Estimated by a model fitted to DFT

| Formula | Symmetry | System | Method | Remark | Result |
|---|---|---|---|---|---|
| zinc-blende SiGe | F-43m | complex of a S_Si substitution and an oxygen atom at an interstitial site, an ordered alloy | ML-estimated HSE06 | shallow levels aren't counted | transition level above valence band (+1/0) 0.59 eV |
| argutite (GeO2) | - | complex of La in place of one Ge atom and Mg in place of one Ge atom | estimated HSE06 | shallow levels aren't counted | depth of the 0/-1 level below the CBM 2.6 eV |
| monoclinic ZrO2 | P21/c | Cd occupying one Zr site and the Ga-on-Zr substitution on neighbouring sites | ML-estimated HSE06 | - | fixed-charge binding energy for Cd_Zr(0) + Ga_Zr(-1) → Cd_Zr–Ga_Zr(-1) 0.91 eV |
| Ge | - | interstitial Ga atoms in the -1 charge state, diamond-cubic | ML-HSE06 | - | rate-limiting migration barrier 0.9 eV |
| rhombohedral LaAlO3 | - | P substituting for O adjacent to a vacant La site | surrogate HSE06 | - | binding energy of the complex formed via P_O(-1) + v_La(-3) → P_O–v_La(-4) 0 eV |
| alpha-quartz SiO2 | - | complex of substitutional S on the O sublattice and Sr substituting for Si | ML-estimated HSE06 | - | binding energy (attraction positive) for S_O(0) + Sr_Si(-2) → S_O–Sr_Si(-2) 0.79 eV |
| fluorite CaF2 | - | As(F) diffusing via V(F) in the +1 charge state | ML-predicted r2SCAN | - | migration barrier 1.9 eV |
| ZB GaAs | - | F_As substitutional defect with As occupying one Ga site as its nearest neighbour | ML-estimated HSE06 | shallow levels aren't counted | E(+2/0) − E_VBM 0.54 eV |
| ZnTe | F-43m | Cl_i-Fe_i complex | ML-predicted HSE06 | - | binding energy (Fermi level at mid-gap) 0.42 eV |
| bixbyite Y2O3 | - | Hf_Y-Se_O complex | surrogate HSE06 | - | neutral complex dissociation energy 0.59 eV |
| β-Ga2O3 | - | 1NN complex of a single C interstitial with one N atom in place of a host O atom | surrogate HSE06 | shallow levels aren't counted | 0/-1 ionization level above the VBM 3.95 eV |
| ZnSe | F-43m | interstitial Pd [+1], zinc-blende | ML-estimated HSE06 | - | energy barrier for diffusion (excluding formation) 0.24 eV |
| rutile SnO2 | P42/mnm | Ga atom occupying a Sn site beside Ca replacing a Sn atom | estimated HSE06 | - | association energy for Ca_Sn(-1) + Ga_Sn(-1) → Ca_Sn–Ga_Sn(-2) 0.2 eV |
| zinc-blende GaSb | - | O_Sb substitution next to W at a Ga site | ML-estimated HSE06 | shallow levels aren't counted | E(0/-1) − E_VBM 0.67 eV |
| BN | F-43m | Se-on-N substitution as a nearest neighbour of a single N vacancy | estimated HSE06 | shallow levels aren't counted | charge transition level (+2/+1) below the conduction band minimum 2.58 eV |
| ZrSiO4 | I41/amd | W_Zr-V_Si pair | surrogate HSE06 | shallow levels aren't counted | -3/-4 thermodynamic level (from VBM) 5.52 eV |
| wurtzite ZnO | P63mc | Cu on Zn's site next to La on Zn's site | estimated HSE06 | - | equilibrium binding energy at the conduction band's bottom 0.46 eV |
| Y3Al5O12 | Ia-3d | interstitial Pd atom carrying total charge +2, garnet | surrogate HSE06 | - | migration barrier 0.93 eV |
| hexagonal La2O3 | - | barium substituting for lanthanum next to an Y_La substitution | estimated HSE06 | shallow levels aren't counted | +1/0 charge-state transition energy above the VBM 0.68 eV |
| 4H-SiC | - | Mg_C-Pd_Si complex | estimated HSE06 | - | pair binding energy at total charge +2 2.16 eV |
| cuprite Cu2O | - | diffusing I interstitials, q = +3 | surrogate r2SCAN | - | migration enthalpy 0.85 eV |
| cubic Sc2O3 | Ia-3 | H interstitial beside a Zr atom occupying a Sc site | ML-HSE06 | - | binding energy at E_F = the conduction band's bottom 0 eV |
| C | Fd-3m | first-neighbour pair formed by interstitial Fe and an interstitial C atom | ML-HSE06 | shallow levels aren't counted | +1/0 thermodynamic level below the CBM 2.66 eV |
| θ-Al2O3 | - | Ga_Al-Na_i complex | estimated HSE06 | shallow levels aren't counted | transition level above valence band (+1/-1) 5.92 eV |